Surrogate-model predictions

Q: What does ML-estimated HSE06 give for vacancy-assisted Mn on Al sites (with V_Al), q = -3 in α-Al2O3?
A: The rate-limiting migration barrier is 2.48 eV.